Values estimated by a neural network (not simulated directly)

When CaZrMoO6 (No. 163) is calculated with ML-r2SCAN shifted to the HSE06 gap, the refractive-index anisotropy at 589 nm is 0.188.